At the ML-DFT (r2SCAN) level, a (102) slab of SrLa<sub>2</sub>ZnO<sub>5</sub> [I4/mcm, No. 140] shows an ionization energy of 4.4 eV.
According to ML-DFT (r2SCAN), a (101) slab of Sr<sub>2</sub>CaSi<sub>2</sub>O<sub>7</sub> [P-42<sub>1</sub>m, No. 113] has an ionization energy of 5.3 eV.
At the ML-r2SCAN+U level, a (100) slab of BaO [Fm-3m, No. 225] shows an ionization energy of 3.2 eV.
At the ML-r2SCAN+rVV10 level, a (11-20) slab of Be<sub>3</sub>AlAsSe<sub>3</sub> [P3m1, No. 156] shows an ionization energy of 5.8 eV.
According to ML-DFT (r2SCAN), a (10-12) slab of Ni<sub>2</sub>CaO<sub>3</sub> [P-3m1, No. 164] has an ionization energy of 4.0 eV.
At the ML-r2SCAN+U level, a (101) slab of Cr<sub>3</sub>PRhO<sub>10</sub> [Pnnm, No. 58] shows an ionization energy of 6.6 eV.
According to ML-DFT (r2SCAN), a (110) slab of Cs<sub>3</sub>VSb<sub>2</sub>Se<sub>2</sub> [Cmm2, No. 35] has an ionization energy of 2.7 eV.
At the ML-DFT (r2SCAN) level, the (111) surface of GaTi4Se4S4 [F-43m] shows an ionization energy of 4.9 eV.